Surrogate-model predictions

We ran surrogate HSE06 on Ge on the In sublattice paired with K occupying one In site at nearest-neighbour distance in bixbyite In2O3 (Ia-3) and found that its reaction energy gain for Ge_In(+1) + K_In(-1) → Ge_In–K_In(0) is 1.01 eV.
We ran ML-estimated HSE06 on the Cl_As-C_i complex in zinc-blende GaAs and found that its fixed-charge binding energy (q = 0) is 1.59 eV.
When C on Zr's site next to Cl on O's site in monoclinic ZrO2 is calculated with estimated HSE06, the binding energy (positive if they attract) (C_Zr(-2) + Cl_O(+1) → C_Zr–Cl_O(-1)) is 2.13 eV.
We ran ML-HSE06 on a complex of the Y-on-Al substitution and K at a site normally held by Al at nearest-neighbour separation in sapphire (Al2O3) and found that its binding energy with the Fermi level at the conduction band's bottom is 0.25 eV.